Approximate values: calculated results with some random noise added.

The conduction band offset Ec(YNiBi) − Ec(LaAlO3) for the YNiBi(110) (F-43m)/LaAlO3(110) (Pm-3m) heterojunction, according to approximate r²SCAN+rVV10 with HSE06 band edges, is -0.24 eV.
If approximate HSE06 is used for the Ge–Hf complex (Ge_Zr–Hf_Zr) in baddeleyite (zirconia), the resulting binding energy Eb (isolated defects minus complex) for neutral pair from neutral constituents is 0.19 eV.
For the double acceptor level (-/2-) above Ev for the Be–vacancy complex (Be_B–V_N) in hexagonal boron nitride, the approximate r²SCAN value is about 5.4 eV.
With approximate HSE06 + spin-orbit coupling, the valence band offset Ev(In0.5Ga0.5P0.875Sb0.125) − Ev(Zn0.125Cd0.875S0.25Se0.75) for the In0.5Ga0.5P0.875Sb0.125/Zn0.125Cd0.875S0.25Se0.75 interface, strained to Zn0.25Mg0.75Se (110) is about 0.82 eV.
Going by approximate r²SCAN, the binding energy Eb (isolated defects minus complex) for C_Si (q = 0) + Ga_Si (q = -1) ⇌ (C_Si-Ga_Si) (q = -1) for the C–Ga complex (C_Si–Ga_Si) in 4H-silicon carbide should be about -0.2 eV.
Using approximate r²SCAN, we find that the E_bind of the vacancy-impurity complex (attractive if > 0) for vacancy-assisted diffusion of substitutional Mg on Nb sites in bcc niobium is 0.36 eV.
For the relative energy of an interstitial in bulk silicon (main interface site as zero) of the Ge/Si(110) heterojunction with Li incorporated interstitially at the interface (impurity sheet density 1.59×10¹⁴ cm⁻²), approximate HSE06 yields about 0.01 eV.
As for a TaN(10-11) (P-6m2)/Y2S3(10-1) (P21/m) stack (remark: this method failed a lab check: work of separation), the work of separation with approximate r²SCAN+rVV10 comes out at about 1.96 J/m2.
Entry for Fm-3m CaF2(111) on P-3m1 BaMg2Bi2(0001): approximate r²SCAN+rVV10 with HSE06 band edges valence band offset Ev(CaF2) − Ev(BaMg2Bi2) = -7.8 eV.
